A (101̄4)-oriented surface of rhombohedral Mg₂InB₂ in R3̄m was studied in ML-RPBE, where its DFT-RPBE adsorption energy E_ads of C equals 2.91 eV.

Within ML-RPBE, a (100)-oriented surface of orthorhombic Sr₂PtGe in Pnma is found to have a DFT-RPBE adsorption energy E_ads of C of 3.01 eV.